{"formula": "Rb2Sr5F12", "sg": "R-3m", "case": "(0001)-oriented surface", "xc": "ML-r2SCAN+rVV10", "surface energy [J/m2]": 0.3}
{"formula": "PrDyAl2O6", "sg": "R-3m", "case": "(10-14)-oriented surface", "xc": "ML-r2SCAN", "surface energy [J/m2]": 1.4}
{"formula": "NaCd2InS4", "sg": "I-42m", "case": "(102) surface", "xc": "ML-r2SCAN", "surface energy [J/m2]": 0.5}
{"formula": "SrZn11", "sg": "I4_1/amd", "case": "(001)-oriented surface", "xc": "ML-r2SCAN", "surface energy [J/m2]": 1.1}
{"formula": "cubic perovskite RbPaO3", "case": "(211)-oriented surface", "xc": "ML-r2SCAN+rVV10", "surface energy [J/m2]": 1.3}
{"formula": "K2ReO4", "sg": "I4/mmm", "case": "(001) surface", "xc": "ML-r2SCAN", "surface energy [J/m2]": 0.2}
{"formula": "InAgSe", "sg": "P21/c", "case": "(001) surface", "xc": "ML-r2SCAN+rVV10", "surface energy [J/m2]": 0.5}
{"formula": "Cd2ZnTe2Se", "sg": "Imm2", "case": "(001)-oriented surface", "xc": "ML-r2SCAN", "surface energy [J/m2]": 0.4}
{"formula": "NiScCo2Pd2In2", "sg": "P4mm", "case": "(113)-oriented surface", "xc": "ML-r2SCAN", "surface energy [J/m2]": 1.5}
{"formula": "Na4Pa3UN8", "sg": "R-3m", "case": "(01-18) surface", "xc": "ML-r2SCAN", "surface energy [J/m2]": 0.9}
{"formula": "CaAlIO6", "sg": "P-31c", "case": "(0001)-oriented surface", "xc": "ML-r2SCAN", "surface energy [J/m2]": 1.1}
{"formula": "Tl2Pb(TcO4)2", "sg": "R-3m", "case": "(10-11)-oriented surface", "xc": "ML-r2SCAN+rVV10", "surface energy [J/m2]": 0.3}